| compound | symmetry | theory | lattice contribution to the static dielectric constant |
|---|---|---|---|
| SrSe | Fm-3m | ML-r2SCAN | 6 |
| InS2 | P-1 | ML-r²SCAN and r²SCAN+rVV10 | 6 |
| Bi$_{2}$ZrWO$_{8}$ | Cmmm | ML-r²SCAN+U and HSE06 | 87 |
| LiCaSiO3(OH) | P21 | ML-r2SCAN | 5 |
| CsIn2SbSe2 | P-4m2 | ML-r²SCAN and r²SCAN+rVV10 | 4.4 |
| Ca4Al6FeCoO16 | C2/c | ML-r²SCAN+U and HSE06 | 7 |
| Sr$_{6}$TeSe$_{5}$ | C2/m | ML-r²SCAN and r²SCAN+rVV10 | 6 |
| InMg$_{2}$Al$_{3}$S$_{8}$ | R$\bar{3}$m | ML-r²SCAN and HSE06 | 5 |
| Zn$_{2}$In$_{4}$SnGeO$_{12}$ | R$\bar{3}$m | ML-r2SCAN | 9 |
| Ag$_3$CeTe$_3$ | R$\bar{3}$ | ML-r²SCAN and r²SCAN+rVV10 | 6 |
| Sr3LuRhO6 | R-3c | ML-r2SCAN | 9 |
| Ga2TeSe | P-6m2 | ML-r²SCAN and r²SCAN+rVV10 | 1.9 |